# ML estimates for real and hypothetical materials (not calculations)

With ML-r²SCAN, we obtain for Sr2PdAu3 (space group Pmm2) an interband ε2 at 1.25 eV of 8.
With ML-r2SCAN+rVV10, we obtain for Tl4PaSe4 (space group C2/m) a TD derived from the average phonon frequency of 155 K.
With ML-r²SCAN, we obtain for Cs3Sn2PaO6 (space group P-3m1) a m*h,∥c of 1.3 m₀.
With ML-r²SCAN, we obtain for La4SbN3 (space group P63/mmc) (at 300 K) a median τ of heat-carrying phonons of 5 ps.